ML-r2SCAN+rVV10 predicts that the potassium mercury arsenide K$_4$HgAs$_2$ [#166] has a vibrational Helmholtz free energy at 100 K of 9 meV atom⁻¹.
ML-DFT-r2SCAN predicts that SrYAgSe3 [P21/m] has a vibrational Helmholtz free energy at 100 K of 16 meV atom⁻¹.
ML-r2SCAN+rVV10 predicts that C$_7$H$_{12}$Ag$_3$N$_3$O$_6$S [#2] has a vibrational Helmholtz free energy at 100 K of 186 meV atom⁻¹.
ML-DFT-r2SCAN gives the Sr-Mn-Hg-Ru compound SrMn$_{11}$Hg$_2$Ru$_{21}$ [#123] a vibrational Helmholtz free energy at 100 K of 28 meV atom⁻¹.
ML-DFT-r2SCAN gives the Y-Rh-Zn compound Y$_2$Rh$_2$Zn [#71] a vibrational Helmholtz free energy at 100 K of 18 meV atom⁻¹.
ML-r2SCAN+rVV10 gives the strontium copper praseodymium selenide SrCuPrSe$_3$ [#11] a vibrational Helmholtz free energy at 100 K of 16 meV atom⁻¹.
ML-DFT-r2SCAN predicts that Sr$_4$Al$_4$SiGeO$_{14}$ [#123] has a vibrational Helmholtz free energy at 100 K of 75 meV atom⁻¹.
ML-DFT-r2SCAN predicts that the rubidium barium fluoride RbBaF$_3$ [#221] has a vibrational Helmholtz free energy at 100 K of 18 meV atom⁻¹.
ML-DFT-r2SCAN predicts that Cs3HoGeTeF15 [C2/m] has a vibrational Helmholtz free energy at 100 K of 38 meV atom⁻¹.
ML-DFT-r2SCAN predicts that SrAl$_2$(V$_2$O$_7$)$_2$ [#2] has a vibrational Helmholtz free energy at 100 K of 79 meV atom⁻¹.
ML-DFT-r2SCAN predicts that the strontium magnesium phosphide Sr$_6$Mg$_{23}$P [#225] has a vibrational Helmholtz free energy at 100 K of 25 meV atom⁻¹.
ML-r2SCAN+U gives SMnSi2O6 [C2/c] a vibrational Helmholtz free energy at 100 K of 90 meV atom⁻¹.
ML-DFT-r2SCAN predicts that Mg$_7$H$_{12}$Br$_2$ [#174] has a vibrational Helmholtz free energy at 100 K of 123 meV atom⁻¹.
ML-DFT-r2SCAN predicts that RaSc$_2$(N$_2$O$_7$)$_2$ [#2] has a vibrational Helmholtz free energy at 100 K of 97 meV atom⁻¹.
ML-DFT-r2SCAN predicts that the hafnium aluminum nitride Hf$_6$Al$_6$N [#227] has a vibrational Helmholtz free energy at 100 K of 39 meV atom⁻¹.
ML-DFT-r2SCAN predicts that LuBO$_3$ [#2] has a vibrational Helmholtz free energy at 100 K of 93 meV atom⁻¹.
ML-r2SCAN+rVV10 gives the sodium silver scandium sulfide NaAg$_3$Sc$_4$S$_8$ [#166] a vibrational Helmholtz free energy at 100 K of 29 meV atom⁻¹.
ML-DFT-r2SCAN gives Sr2CaH6 [C2] a vibrational Helmholtz free energy at 100 K of 113 meV atom⁻¹.
ML-r2SCAN+rVV10 predicts that Ag$_4$Cl$_3$Br [#121] has a vibrational Helmholtz free energy at 100 K of 6 meV atom⁻¹.
ML-r2SCAN+rVV10 gives the potassium magnesium bromide K$_4$MgBr$_6$ [#167] a vibrational Helmholtz free energy at 100 K of 11 meV atom⁻¹.
ML-DFT-r2SCAN gives HMnO$_4$ [#63] a vibrational Helmholtz free energy at 100 K of 117 meV atom⁻¹.
ML-r2SCAN+U gives the lead chromium osmium oxide Pb$_2$CrOsO$_6$ [#148] a vibrational Helmholtz free energy at 100 K of 53 meV atom⁻¹.
ML-DFT-r2SCAN gives CaAg2SiSeS3 [P1] a vibrational Helmholtz free energy at 100 K of 28 meV atom⁻¹.
ML-r2SCAN+U predicts that Sn2CoF6 [Cmce] has a vibrational Helmholtz free energy at 100 K of 36 meV atom⁻¹.